TmCuAs2 in P4/nmm | ML-r²SCAN | reflectivity at the dip: 39 %